Estimated by a model fitted to DFT

We ran surrogate HSE06 on Re on the Zr sublattice next to Al occupying one Zr site in monoclinic ZrO2 (remark: shallow levels aren't counted) and found that its +2/+1 level relative to the VBM is 2.43 eV.